Estimated by a model fitted to DFT

## HfO2 (Pca21), complex of C on the Hf site and a F interstitial
ML-HSE06 results
remark: shallow levels aren't counted
ε(-3/-5) above the valence band maximum: 5.28 eV

## HfZrO4 (Pc), Re-on-Hf substitution immediately neighbouring Ti substituting for Hf, an ordered alloy
ML-predicted HSE06 results
remark: shallow levels aren't counted
transition level above valence band (-2/-3): 4.92 eV

## beta-Ga2O3, substitutional C on the O sublattice next to Te at an O site
surrogate HSE06 results
remark: shallow levels aren't counted
location of ε(+4/+2) above the valence band edge: 1.93 eV

## wurtzite AlN, 1NN complex of a single C atom replacing N with an extra Li atom between lattice sites
estimated HSE06 results
remark: shallow levels aren't counted
ε(+2/+1) above the valence band maximum: 0.06 eV

## wurtzite ZnO, P_O substitution paired with an extra, interstitial H atom
ML-HSE06 results
remark: shallow levels aren't counted
+2/+1 level, VBM-referenced: 0.45 eV